Estimates, from a fitted model

Each compound, then its ML-estimated shear modulus [gigapascals]
PbLi6O5: 54
CuYb2Si2: 45
Cd0.98Mg0.02Se: 15
SrBa3Ge2O6: 32
Sc0.7Mn2Al0.3B2: 120
KCdH3: 15
Re3Ge6.63Ga0.37: 110
VScGa: 58
Cs2Y2ZnSe5: 17
Au5CoAl2ZrF27: 15
In2SrY2S7 (I4/mmm): 28
IAs (P63/mmc): 9
Nd6Ba2O11: 55
Ca0.081Al1.9Mg0.069Si3Fe2.925N0.8O11.2: 80
Pd2Gd2O7: 90
PbTi2Cs4O8: 19
ZnSrH4: 25
Rh4AlY5: 32
Si6Sn3Te8S: 15
FeLaSi2O7: 56
Sr0.42Ni4S6.5Sn5.5: 38
GeCoPd: 55
FeNaP: 37
Nd2Fe12.54Cr4.46: 55